Machine-learning estimates, not calculations

m-HfO2, pair made of a lithium substitutional on hafnium and a carbon substitutional on oxygen by ML-estimated HSE (remark: shallow levels aren't counted) -> transition level above valence band (0/-1) 3.82 eV